Source of all values: a machine-learned model estimating the named method's output, not calculations or measurements. Some random noise has been added.

Note on HfO2(111) (baddeleyite structure) coated with Ir(111), with Ti at an areal density of 9.2 nm^-2 at the boundary (remark: this method failed a lab check: a work of adhesion's change between two substrates): separation energy per unit area (after relaxation, impurity kept on the side that minimizes the energy) with ML-estimated r2SCAN+rVV10 is 2.33 J/m2.
The ML-estimated r2SCAN+rVV10 number for the work of separation (relaxed separated slabs minus the joined interface, per unit area, with the impurity on its preferred side) of Pd(111) in contact with RuO2(100) (rutile structure) across an interface containing an amount of C equivalent to 1.00 ML (remark: this method has passed no lab check, and failed one on pairs that react) is about 2.17 J/m2.
Note that the ML-estimated HSE06 binding energy (cost of moving the two defects far apart, all species neutral) for the Ga vacancy with the Bi-on-P substitution as its nearest neighbour in zinc-blende GaP is 1.29 eV.
Q: What is the ML-estimated r2SCAN+rVV10 relaxed work of separation for an interface holding F at an areal density of 13.6 nm^-2 between W(110) and ZrC(001) (rock salt structure) (remark: this method has passed no lab check, and failed one on pairs that react)? A: about 1.2 J/m2.
The predicted minimum segregation energy (interface minus semiconductor interior, at the most favourable site) for the B_Si substitutional defect at the Er3Si5/Si(110) interface (remark: an idealized interface), using ML-estimated r2SCAN, is about -0.7 eV.
